Estimates for ideal, clean interfaces

Formula	Functional	Remark	Work of separation W_sep [J/m²]
SnSe (100) (Pnma) grown on trigonal Ge2As2Te5 (0001)	ML-r2SCAN+rVV10	-	0.33
tetragonal Ga2AsP (100) [zincblende (110)] grown on trigonal Ac2O3 (0001)	ML-r2SCAN+rVV10	-	1.02
Fm-3m Pd(111) on F-43m BeTe(110)	ML-r2SCAN+rVV10	this method failed a lab check: work of separation	1.89
Fd-3m LuIr2(110) on P4/mmm NbIr(101)	ML-r2SCAN+rVV10	-	4.32
Pm-3m HfRu(110) on F-43m BAs(100)	ML-r2SCAN+rVV10	this method failed a lab check: work of separation	3.19
B2 VTc (110) grown on monoclinic Pd7Se2 (001)	ML-r2SCAN+rVV10	-	3.76
scheelite-type ZrGeO4 (112) grown on cubic NaBr (100)	ML-r2SCAN+rVV10	-	0.45
rhombohedral Bi (0001) grown on rhombohedral NaLuS2 (10-14)	ML-r2SCAN+rVV10	this method failed a lab check: work of separation	0.38